Sr3Y2Al9 in Immm, no. 71, neutral missing strontium atom, Sr-rich limit by ML-r2SCAN → formation energy E_f 2.34 eV
K2CrO4 in Pnma, no. 62, neutral missing oxygen atom, O-rich limit by ML-r2SCAN → formation energy E_f 3.87 eV
TiCoP in Pnma, no. 62, neutral missing cobalt atom, Co-rich limit by ML-r2SCAN → formation energy E_f 1.37 eV
ZrGe2 in Cmcm, no. 63, neutral missing zirconium atom, Zr-rich limit by ML-r2SCAN → formation energy E_f 3.02 eV
MoGd2O6 in Pmna, no. 53, neutral missing gadolinium atom, Gd-rich limit by ML-r2SCAN → formation energy E_f 12.55 eV
Sc3AlO6 in P-1, no. 2, neutral missing scandium atom, Sc-rich limit by ML-r2SCAN → formation energy E_f 13.62 eV
BaSrMg2Ta2N6 in Amm2, no. 38, neutral missing nitrogen atom, N-rich limit by ML-r2SCAN → formation energy E_f 3.19 eV
Ca14Ti13O38Na3(ONa) in Pm, no. 6, neutral missing titanium atom, Ti-rich limit by ML-r2SCAN+U → formation energy E_f 1.80 eV
Ag2MgSnSe4 in Pc, no. 7, neutral missing selenium atom, Se-rich limit by ML-r2SCAN+rVV10 → formation energy E_f 1.84 eV
CuS in Pmmn, no. 59, neutral missing copper atom, Cu-rich limit by ML-r2SCAN+rVV10 → formation energy E_f 0.98 eV
RbMnAs4P4 in P312, no. 149, neutral missing phosphorus atom, P-rich limit by ML-r2SCAN → formation energy E_f 1.02 eV
Y2Ge2O7 in Fd-3m, no. 227, neutral missing oxygen atom, O-rich limit by ML-r2SCAN → formation energy E_f 5.46 eV